ML estimates for known or invented materials (not simulated directly)

Calculations on triclinic C3SbY2 (#2) with ML-r2SCAN meta-GGA yield an estimated bandgap energy of 0.0 eV. With ML-r2SCAN+rVV10, we obtain for amorphous Ge37Nb30Ti27Al6 oxide (remark: a learned potential made the glass) a formation energy per atom of -2.6 eV per atom. With ML-r2SCAN+rVV10, we obtain for triclinic AgHfRbSe3 (#2) an average lattice thermal conductivity κL at 300 K without isotope scattering (Boltzmann transport equation, r2SCAN) of 1.0 W/(m·K). With ML-r2SCAN meta-GGA, we obtain for platinum containing dissolved aluminum at 900 kelvin a free energy of solute segregation to grain boundaries of 0.0 eV.